Surrogate-model predictions for materials that may not exist (not simulated directly):

CaRh2PbO6 (space group R3) by ML-r²SCAN -> largest thickness coupling k2 3.04 %
ordered Mg0.2Cd0.8Te (space group R3m) by ML-r2SCAN+rVV10 and r2SCAN -> largest thickness coupling k2 0.24 %
ordered CdS0.8Se0.2 (space group P3m1) by ML-r2SCAN+rVV10 and r2SCAN -> largest thickness coupling k2 2.60 %
Cu3SeS3Cl (space group R3m) by ML-r²SCAN -> largest thickness coupling k2 0.34 %
AgTaMoO6 (space group P1) by ML-r²SCAN -> largest thickness coupling k2 17.18 %
ZnNiF4 (space group I41md) by ML-r2SCAN+U and HSE06 -> largest thickness coupling k2 0.03 %
C7SiO16 (space group P1) by ML-r²SCAN -> largest thickness coupling k2 2.28 %
In(NH3)F3 (space group Aem2) by ML-r²SCAN -> largest thickness coupling k2 2.61 %
BaMnSnF6 (space group P3) by ML-r2SCAN+U and HSE06 -> largest thickness coupling k2 9.07 %
ordered MgSnAs1.5P0.5 (space group C2) by ML-r2SCAN+rVV10 and r2SCAN -> largest thickness coupling k2 0.15 %
HgCdTe2 (space group I-42m) by ML-r2SCAN+rVV10 and r2SCAN -> largest thickness coupling k2 0.10 %
CuCr2O7 (space group P21) by ML-r²SCAN -> largest thickness coupling k2 2.33 %
Al3O3(PO4) (space group R3m) by ML-r²SCAN -> largest thickness coupling k2 4.26 %
Co2Te3 (space group Cc) by ML-r2SCAN+rVV10 and r2SCAN -> largest thickness coupling k2 2.55 %
Ti3Mn6Fe2SiO16 (space group P21) by ML-r2SCAN+U and HSE06 -> largest thickness coupling k2 0.43 %
HgCoRhF6 (space group P312) by ML-r2SCAN+U and HSE06 -> largest thickness coupling k2 0.17 %
RaZn(BO3)F (space group P-6) by ML-r²SCAN -> largest thickness coupling k2 0.19 %
dicesium trisulfide (space group Cmc21) by ML-r2SCAN+rVV10 and r2SCAN -> largest thickness coupling k2 0.72 %
BaAg2TiSe4 (space group I222) by ML-r2SCAN+rVV10 and r2SCAN -> largest thickness coupling k2 0.32 %
FrRaHgSb (space group F-43m) by ML-r²SCAN -> largest thickness coupling k2 0.31 %
GeC2O6 (space group R3) by ML-r2SCAN+rVV10 and r2SCAN -> largest thickness coupling k2 0.66 %
Mn2Ti3SnO12 (space group P21) by ML-r2SCAN+U and HSE06 -> largest thickness coupling k2 0.30 %
Ba2LaPrS5 (space group Cmc21) by ML-r2SCAN+rVV10 and r2SCAN -> largest thickness coupling k2 1.61 %
AgNiRhF6 (space group P312) by ML-r2SCAN+U and HSE06 -> largest thickness coupling k2 0.22 %
SnP2S6 (space group R3) by ML-r2SCAN+rVV10 and r2SCAN -> largest thickness coupling k2 0.26 %
CsZr3O(PO4)(P2O7)2 (space group Cm) by ML-r²SCAN -> largest thickness coupling k2 0.42 %
MoO2(SeO3) (space group Cc) by ML-r²SCAN -> largest thickness coupling k2 33.79 %
Ra2ThNiSO4 (space group Cmc21) by ML-r²SCAN -> largest thickness coupling k2 1.50 %
K2Ta3Zn2InP4N4 (space group Pmn21) by ML-r²SCAN -> largest thickness coupling k2 0.84 %
CaWTi2O7 (space group C2) by ML-r2SCAN+U and HSE06 -> largest thickness coupling k2 2.45 %
ordered Mg0.25Hg0.25Cd0.5S (space group I-42m) by ML-r2SCAN+rVV10 and r2SCAN -> largest thickness coupling k2 2.35 %
Hf2CoIrSb2 (space group Pm) by ML-r²SCAN -> largest thickness coupling k2 0.26 %